C8H8Br2CoN4 [I4122, #98] / ML-r2SCAN meta-GGA / estimated derivative of the band gap with respect to ln V: 0.51 eV
C30H30Cd2N2O16 [P-1] / ML-r2SCAN+rVV10 / estimated derivative of the band gap with respect to ln V: 1.06 eV
GaRuO4 [P21/c, #14] / ML-r2SCAN meta-GGA / estimated derivative of the band gap with respect to ln V: 1.33 eV
pyrochlore Lu2Mn2O7 / ML-r2SCAN meta-GGA / estimated derivative of the band gap with respect to ln V: -4.78 eV
Si2Mn2Ta2O9 [P-3c1, #165] / ML-r2SCAN+U / estimated derivative of the band gap with respect to ln V: 3.25 eV
LiSrP3O9 [P-1, #2] / ML-r2SCAN meta-GGA / estimated derivative of the band gap with respect to ln V: -3.32 eV
Co2FeO3(PO4) [Cm, #8] / ML-r2SCAN+U / estimated derivative of the band gap with respect to ln V: -0.15 eV
Pa(TeO3)Cl [Pnma] / ML-r2SCAN+rVV10 / estimated derivative of the band gap with respect to ln V: -0.08 eV
ZrCuP3At2 [I41, #80] / ML-r2SCAN meta-GGA / estimated derivative of the band gap with respect to ln V: 0.78 eV
C9H11Zn2N15 [P-1, #2] / ML-r2SCAN+rVV10 / estimated derivative of the band gap with respect to ln V: 0.71 eV
Ac5Nb2O12 [C2/m] / ML-r2SCAN meta-GGA / estimated derivative of the band gap with respect to ln V: 0.52 eV
SrScBS4 [P21/m] / ML-r2SCAN meta-GGA / estimated derivative of the band gap with respect to ln V: 0.34 eV